Estimates for ideal, clean interfaces

[ML-estimated r2SCAN+rVV10] η′-Cu₆Sn₅(001)/rhombohedral CaCN₂(011̄2) interface (remark: this method failed a lab check: work of separation): work of separation = 0.8 J/m²
[ML-estimated r2SCAN+rVV10] monoclinic TaSb₂(001)/cubic HfO₂(111) interface (remark: this method failed a lab check: work of separation): work of separation = 1.6 J/m²
[ML-estimated r2SCAN+rVV10] trigonal HfTe₂(0001)/cubic Mo₃Ge(110) interface: work of separation = 1.9 J/m²
[ML-estimated r2SCAN+rVV10] orthorhombic PtGe(101)/hexagonal VP(101̄0) interface: work of separation = 2.1 J/m²
[ML-estimated r2SCAN+rVV10] rhombohedral Bi₃Se₄(0001)/monoclinic TaSb₂(201̄) interface: work of separation = 0.3 J/m²
[ML-estimated r2SCAN+rVV10] Ce(111) on ZrC(110) (remark: this method has passed no lab check, and failed one on pairs that react): work of separation = 3.7 J/m²
[ML-estimated r2SCAN+rVV10] rhombohedral NiTiO₃(0001)/trigonal ZrS₂(0001) interface: work of separation = 0.8 J/m²
[ML-estimated r2SCAN+rVV10] defect chalcopyrite ZnAl₂Se₄(001)/orthorhombic FeP₂(101) interface: work of separation = 1.2 J/m²
[ML-estimated r2SCAN+rVV10] trigonal ZrTe₂(0001)/trigonal Ti₃O(0001) interface: work of separation = 2 J/m²
[ML-estimated r2SCAN+rVV10] hexagonal Hf(0001)/cubic SrPd₂(110) interface: work of separation = 3.6 J/m²
[ML-estimated r2SCAN+rVV10] P3121 IrGe4(10-11) on P-6m2 MoP(10-10): work of separation = 2 J/m²
[ML-estimated r2SCAN+rVV10] hexagonal PtSb(101̄1)/tetragonal YSi₂(001) interface: work of separation = 2.6 J/m²
[ML-estimated r2SCAN+rVV10] Fe(110) on Al₂SiO₅(001) (remark: this method failed a lab check: a work of adhesion's change between two substrates): work of separation = 1 J/m²
[ML-estimated r2SCAN+rVV10] cubic TiIr₃(110)/tetragonal Cu₂ZnGeS₄(001) interface (remark: this method failed a lab check: work of separation): work of separation = 2.3 J/m²
[ML-estimated r2SCAN+rVV10] P4/nmm SrTiN2(001) on I4/mmm K2UO4(001): work of separation = 0.6 J/m²
[ML-estimated r2SCAN+rVV10] monoclinic MnPS₃(001)/tetragonal PbF₄(001) interface: work of separation = 0.4 J/m²
[ML-estimated r2SCAN+rVV10] perovskite SrBiO₃(011)/orthorhombic AlGaN₂(010) [wurtzite (10-10)] interface: work of separation = 1.7 J/m²
[ML-estimated r2SCAN+rVV10] Pnma SrRuO3(010) on Pm-3m BaNbO3(110): work of separation = 2.2 J/m²
[ML-estimated r2SCAN+rVV10] Pm-3m NbO(100) on Fm-3m Co2MnGa(110): work of separation = 4.1 J/m²
[ML-estimated r2SCAN+rVV10] Mg(0001) on B-terminated ScB₂(0001) (remark: this method has passed no lab check, and failed one on pairs that react): work of separation = 4.1 J/m²
[ML-estimated r2SCAN+rVV10] fcc Al(100)/hexagonal LaSeF(101̄2) interface (remark: this method failed a lab check: work of separation): work of separation = 0.8 J/m²
[ML-estimated r2SCAN+rVV10] MAX-phase Zr₂InN(0001)/cubic HoTe(100) interface: work of separation = 2.1 J/m²
[ML-estimated r2SCAN+rVV10] hexagonal Hf(101̄1)/hexagonal BaAg₅(101̄0) interface: work of separation = 2.6 J/m²
[ML-estimated r2SCAN+rVV10] cubic SrO(100)/hexagonal Na₃As(0001) interface: work of separation = 0.5 J/m²